Machine-learning estimates, not calculations

Formula & System & Theory & Result \\
\hline
polar orthorhombic HfO2 & interstitial Na directly beside substitutional Al on the Hf site & surrogate HSE06 & binding energy for E_F pinned at the conduction band's bottom 0.37 eV \\
4H-SiC & O on Si's site next to Sc on Si's site & estimated HSE06 & binding energy of the pair in charge state -2 0.8 eV \\